Estimates, from a fitted model

Columns: ML-estimated enthalpy of formation [eV/atom]; ML-estimated compression modulus [GPa]; ML-estimated Debye temperature θ_D [K]
Sr2Al is -0.15, 23.3, 202
Cs3GaH6 is -0.30, 11.4, 163
EuCoO3 is -2.42, 177, 441
Ti6Bi5 is -0.34, 71, 213
Y4Bi3 is -0.94, 65, 204
Li3InAs2 is -0.69, 42.9, 346
Ca3N4 is -0.70, 79, 473
NiMg (Pm-3m, #221) is -0.15, 87, 396
Pna21 H2Se is -0.06, 7.8, 168
BaY2O4 is -3.68, 119, 427
Cl3H4O11Yb is -0.78, 22.8, 276
Sc7Ni10 is -0.51, 124, 363
OAl3 is -1.07, 102, 545
LiTlO2 is -1.30, 96, 296
Li9La4As7 is -1.15, 51, 353
YbRh is -0.73, 117, 208